formula, space group, system, method, VBM depth below vacuum [eV]
triclinic NbO(PO4), P-1, "(111) face, from the bulk band edges", ML-r2SCAN+U, 9.31
monoclinic Na2CuAuO4, P2/m, "(001) face, from the bulk band edges", ML-r2SCAN+U, 3.22